Formula  Symmetry  Case  Theory  Remark  Result
monoclinic NbAs2(20-1) covered by hexagonal YGa2(11-20)  -  -  ML-r2SCAN+rVV10  this method failed a lab check  work of separation 2.14 J/m2
Sr2GeAs2  P42/mnm  -  ML-r2SCAN+rVV10  -  isotope-pure κph at T = 300 K, averaged over directions (BTE, r2SCAN) 2.37 W/m·K
KBr(110)/Na(110) interface  -  -  ML-r2SCAN+rVV10  this method failed a lab check  work of separation 0.23 J/m2
Ni2B/CdS(10-10) metal-semiconductor junction  -  -  ML-r2SCAN with HSE06 band edges  this method failed a lab check  φBn 0.30 eV
amorphous 68TiO2–32ZrO2 (mol%)  -  -  ML-r2SCAN+rVV10  a learned potential made the glass  per-atom formation energy -3.43 eV per atom
YInNi3MoPd  P31m  -  ML-r2SCAN  -  bare plasma frequency ωpl 3.00 eV
Nb6InS2BrO23  P-1  -  ML-r2SCAN  -  me* 2.10 m₀
amorphous Si0.53Ta0.47O1.261N0.649  -  -  ML-r2SCAN+rVV10  a learned potential made the glass  mass density ρm 5.67 g/cm³
Zn4SiN4  P42/nmc  (201) surface, from the bulk band edges  ML-HSE06  -  E_vac − E_VBM 5.10 eV
amorphous Ge25Si4Te71  -  -  an ML model of a learned potential  -  ρ_mass 5.19 g/cm³
Ge3Si13  P1  In on Ge's site  ML-r2SCAN with HSE06 band edges  further charges may be stable  transition level ε(0/−1) measured from the VBM 0.04 eV
thallium magnesium uranium oxide Tl4MgU3O12  Im-3m  -  ML-r2SCAN  -  formation energy per atom -2.56 eV per atom